Surrogate-model predictions

With surrogate r2SCAN+rVV10, we obtain for Pnma Cr3C(011) on P4/nmm AcOCl(001) (remark: this method failed a lab check: work of separation) a work of separation (WoS) of 1.07 J m⁻².
Calculations on YB12(110) grown on AgInTe2(110) with surrogate r2SCAN+rVV10 (remark: this method failed a lab check: work of separation) yield a work of separation (WoS) of 1.45 J m⁻².
Calculations on ScNi2(100) grown on Ag(111) with surrogate r2SCAN+rVV10 yield a work of separation (WoS) of 2.68 J m⁻².
Calculations on YGe3(010) grown on Co2MnSi(211) with surrogate r2SCAN+rVV10 yield a work of separation (WoS) of 3.27 J m⁻².
With surrogate r2SCAN+rVV10, we obtain for Mo(110) on ZnGa2O4(001) (spinel structure) (remark: this method failed a lab check: a work of adhesion's change between two substrates) an interfacial cleavage energy of 1.8 J m⁻².
Calculations on Cmcm HfSi2(001) on Fm-3m La(111) with surrogate r2SCAN+rVV10 yield a work of separation (WoS) of 2.75 J m⁻².
Calculations on B-terminated AlB2(0001) (aluminium diboride structure) covered by Mg(0001) with surrogate r2SCAN+rVV10 (remark: this method has passed no lab check, and failed one on pairs that react) yield an interfacial cleavage energy of 2.87 J m⁻².
With surrogate r2SCAN+rVV10, we obtain for Pm-3m AuZn(111) on P6/mmm HfB2(10-11) a work of separation (WoS) of 2.59 J m⁻².
Calculations on KMgF3(110) (cubic perovskite structure) covered by Ta(110) with surrogate r2SCAN+rVV10 (remark: this method failed a lab check: a work of adhesion's change between two substrates) yield an interfacial cleavage energy of 0.79 J m⁻².
With surrogate r2SCAN+rVV10, we obtain for Im-3m V(110) on Pnma LaYO3(001) (remark: this method failed a lab check: work of separation) a work of separation (WoS) of 2.47 J m⁻².
Calculations on P63/mmc Ta3AlC2(0001) on Fm-3m AgBr(111) with surrogate r2SCAN+rVV10 (remark: this method failed a lab check: work of separation) yield a work of separation (WoS) of 1.81 J m⁻².
Calculations on Ag2F(01-11) grown on Ar(110) with surrogate r2SCAN+rVV10 (remark: this method failed a lab check: work of separation) yield a work of separation (WoS) of 0.15 J m⁻².
Calculations on Im-3m V(110) on R3m GeTe(11-20) with surrogate r2SCAN+rVV10 (remark: this method failed a lab check: work of separation) yield a work of separation (WoS) of 2.87 J m⁻².
With surrogate r2SCAN+rVV10, we obtain for Cmce Ba2PdF6(100) on Fm-3m CaSe(100) a work of separation (WoS) of 1.17 J m⁻².
With surrogate r2SCAN+rVV10, we obtain for hexagonal YSi2(10-10) grown on DyNiSb(100) (remark: this method failed a lab check: work of separation) a work of separation (WoS) of 2.18 J m⁻².
Calculations on Rh(100) grown on ZnGa2Te4(100) with surrogate r2SCAN+rVV10 (remark: this method failed a lab check: work of separation) yield a work of separation (WoS) of 2.32 J m⁻².
Calculations on HfC(100) grown on Li(100) with surrogate r2SCAN+rVV10 yield a work of separation (WoS) of 1.53 J m⁻².
Calculations on KTbS2(10-14) grown on BaSnO3(110) with surrogate r2SCAN+rVV10 yield a work of separation (WoS) of 0.88 J m⁻².
With surrogate r2SCAN+rVV10, we obtain for Fm-3m Ba2MgWO6(100) on I-4 Cu2ZnSnSe4(100) a work of separation (WoS) of 0.59 J m⁻².
Calculations on Pm-3m HfRu(100) on Pn-3m SiC2N4(111) with surrogate r2SCAN+rVV10 (remark: this method failed a lab check: work of separation) yield a work of separation (WoS) of 2.16 J m⁻².
With surrogate r2SCAN+rVV10, we obtain for Im-3m Nb(110) on Pm-3m TmIn3(100) a work of separation (WoS) of 2.99 J m⁻².
With surrogate r2SCAN+rVV10, we obtain for YB4(001) grown on Bi2Ir2O7(100) a work of separation (WoS) of 3.63 J m⁻².
Calculations on Ta3Al2C(100) grown on VNi3(001) with surrogate r2SCAN+rVV10 yield a work of separation (WoS) of 4.92 J m⁻².
Calculations on ThIr5(11-21) grown on Be(10-11) with surrogate r2SCAN+rVV10 yield a work of separation (WoS) of 4.44 J m⁻².
With surrogate r2SCAN+rVV10, we obtain for Ti6O(10-10) grown on Co2FeSi(111) a work of separation (WoS) of 5.35 J m⁻².
Calculations on PaAs(100) grown on cubic GaN(110) with surrogate r2SCAN+rVV10 (remark: this method failed a lab check: work of separation) yield a work of separation (WoS) of 1.69 J m⁻².
With surrogate r2SCAN+rVV10, we obtain for Ti3Al(0001) grown on MgPSe3(0001) (remark: this method failed a lab check: work of separation) a work of separation (WoS) of 2.27 J m⁻².
With surrogate r2SCAN+rVV10, we obtain for Cmcm CaAg(111) on Pnma TiB(001) a work of separation (WoS) of 2.23 J m⁻².
With surrogate r2SCAN+rVV10, we obtain for BaNb7O9(001) grown on BaZnF4(010) (remark: this method failed a lab check: work of separation) a work of separation (WoS) of 0.99 J m⁻².
With surrogate r2SCAN+rVV10, we obtain for TmTl(111) grown on CdTe(111)B (remark: this method failed a lab check: work of separation) a work of separation (WoS) of 1.63 J m⁻².
Calculations on P3121 IrGe4(10-10) on Fm-3m Cu(100) with surrogate r2SCAN+rVV10 yield a work of separation (WoS) of 2.44 J m⁻².
With surrogate r2SCAN+rVV10, we obtain for HoTe(100) grown on YB2(10-11) a work of separation (WoS) of 1.45 J m⁻².